Surrogate-model predictions

surrogate HSE06 predicts that the Al_Zr-W_Zr complex in baddeleyite (ZrO2) has a defect-pair binding energy for Al_Zr(-1) + W_Zr(0) → Al_Zr–W_Zr(-1) of 0.11 eV.
ML-estimated HSE06 predicts that an extra, interstitial N atom beside La on the Sr site in tetragonal SrTiO3 has a complex binding energy for total charge +2 of -0.05 eV.
ML-predicted HSE06 predicts that rhenium on the silicon site beside fluorine on the nitrogen site in sinoite (Si2N2O) has a reaction energy gain for F_N(-2) + Re_Si(-1) → F_N–Re_Si(-3) of 0.73 eV.
ML-HSE06 gives an iron atom occupying a boron site beside an aluminum atom occupying a boron site in bulk hexagonal BN a pair binding energy at total charge +1 of 0.5 eV.